Source of all values: a machine-learned model estimating the named method's output, not calculations or measurements. Some random noise has been added.

According to surrogate HSE06, the neutral-state binding energy for Sc2O3 with C at a site normally held by O sitting right next to B at an interstitial site equals 5.70 eV.
With exchange and correlation described by surrogate HSE06, the complex binding energy (sum of the two neutral formation energies minus that of the neutral pair) for the nearest-neighbour configuration of the V_Ti defect and one Y atom in place of a host Ti atom in TiO2 (I41/amd) is -1.70 eV.
For the La/Si(110) interface with an interstitial B atom (remark: an idealized interface), the interface segregation energy (lowest-energy interface site minus semiconductor bulk site) at the surrogate r2SCAN level of theory is -2.9 eV.
The value we adopt for the surrogate r2SCAN segregation energy of interstitial Co sitting between the YGe film and the Ge(001) surface (remark: an idealized interface) is -1.6 eV.
Based on surrogate r2SCAN+rVV10, the separation energy per unit area (after relaxation, impurity kept on the side that minimizes the energy) for Os(0001) on NiGe(111) (MnP structure) with Cl at a coverage of 0.65 ML trapped beneath the film (remark: this method has passed no lab check, and failed one on pairs that react) is estimated at about 1.0 J/m2.
If you need the binding energy (separated minus paired, all defects neutral) for the Bi-on-Si substitution next to substitutional P on the Si site in SiO2, surrogate HSE06 gives about 3.2 eV.
Within the surrogate r2SCAN+rVV10 approximation, the interfacial work of separation for Sn(100) bonded to CoSi2(110) (fluorite structure) with C at 1 monolayer coverage in between (remark: this method has passed no lab check, and failed one on pairs that react) takes the value about 1.1 J/m².
Checked the surrogate HSE06 neutral-pair binding energy for the Sc_Ti substitutional defect immediately neighbouring an extra O atom between lattice sites in TiO2 (P42/mnm) and got about 0.5 eV.
Note on an interstitial Ag atom immediately neighbouring substitutional Te in Ge (Fd-3m): defect-pair binding energy (all species neutral, positive for attraction) with surrogate HSE06 is about 0.4 eV.
For silicon containing an extra Zr atom between lattice sites attached to a vacancy decorated with two S on adjacent substitutional sites, we find the surrogate HSE06 attachment energy (one extra neutral interstitial joining a neutral cluster, positive if bound) to be 2.6 eV.
Property: defect-pair binding energy (all species neutral, positive for attraction); system: the nearest-neighbour pair of a single Pt atom replacing Ge and B on the Ge sublattice in SiGe, ordered as zinc blende (the real alloy is random); surrogate HSE06 value: 0.12 eV.
Applied to an added Mo atom on top of the layer immediately neighbouring Ca on the Te sublattice in monolayer MoTe2, surrogate HSE06 gives the pair binding strength (energy by which the neutral pair lies below its separate neutral constituents) as 0.92 eV.
Density functional theory with surrogate r2SCAN puts the interfacial segregation energy (energy at the preferred interface site, taking the semiconductor interior as zero) for C occupying one Si site in the interfacial region of amorphous Zr0.6Tm0.4O1.54N0.17/Si(001) (remark: an idealized interface; a learned potential made the glass) at about -0.9 eV.
In surrogate r2SCAN+rVV10, the relaxed interfacial work of separation associated with the interface between Na(110) and baddeleyite-type ZrO2(111) containing Zr at a coverage of 1.38 ML (remark: this method failed a lab check: a work of adhesion's change between two substrates) is 1.2 J/m2.
What does surrogate HSE06 give for the binding energy (drop in energy from two distant neutral defects to one neutral pair) of β-Ga2O3 containing interstitial Au and one Cl atom in place of a host O atom as nearest neighbours? about 0.6 eV.
The entry for a pair of adjacent defects in In0.5Ga0.5As, with In and Ga in alternate (001) planes (the real alloy is mostly random) comprising the N-on-As substitution and Bi on the Ga sublattice records the surrogate HSE06 binding energy (separated minus paired, all defects neutral) as about 1.60 eV.
We report the surrogate r2SCAN dopant segregation energy (positive if the dopant prefers the semiconductor interior to every interface site) for a single Si atom replacing Ge at the interface of LaGe on Ge(110) (remark: an idealized interface) as -0.11 eV.
As for Fe3Si on Si(111) with substitutional Te at the interface (remark: an idealized interface), the segregation energy (final minus initial energy as the dopant leaves the semiconductor interior for the best interface site) with surrogate r2SCAN comes out at about -1.43 eV.
